# Learned estimates of DFT results for possibly hypothetical materials (not first-principles results)

At the ML-r²SCAN+rVV10 level, the AgYTe2(101) (P-421m)/InF3(10-14) (R-3c) interface (remark: this method failed a lab check) shows a work of separation of 1.40 J/m².